Estimates, from a fitted model

# ML-estimated electronic dielectric constant; ML-estimated volume modulus [GPa]; ML-estimated band gap [eV]; ML-estimated shear modulus [GPa]
SrCo2Se4, 10.3, 46.4, 0.51, 22
SrAl3F11, 1.87, 73, 11.39, 42
Ge2Bi2Se5, 24.3, 47.6, 0.63, 23
KIn3Se5, 5.7, 20.9, 2.09, 11
InP0.23Sb0.77, 13.9, 52, 0.26, 24
Li2Eu3MnF15, 2.43, 55, 3.58, 26
Tm2Zn3Cr6S15, 7.5, 93, 1.44, 40
Ag2BaSnTe4, 9.2, 27.7, 0.88, 13
CaNi3Ti4O12, 5.6, 206, 2.25, 110
Al3SbO6, 3.23, 88, 4.67, 50
Ca0.85Cs0.15Ni2Se3, 10.1, 50, 0.41, 23
InO2, 4.14, 187, 3.11, 65
Sm2ZnO4, 3.99, 128, 4.31, 55
Bi(AlO2)3, 3.53, 105, 3.76, 63
Zr0.77Y0.23O1.9, 4.51, 168, 5.17, 90
CrSr5O8 (P21/c, no. 14), 3.86, 88, 1.84, 42
HfNF, 4.94, 182, 3.33, 90
VAg(ClO4)2, 3.69, 24.7, 2.56, 12
BeGe3Pb3O10, 4.06, 72, 3.72, 33
Ca3Dy4S9, 5.4, 65, 2.98, 32
Pb1.83Ba1.17Ta0.83O6.39, 4.92, 111, 2.14, 57
LaRe3H6O15, 3.25, 30.9, 3.76, 16
F7GaPb2, 2.92, 54, 5.24, 25
NI3, 7.1, 8.4, 1.57, 5.3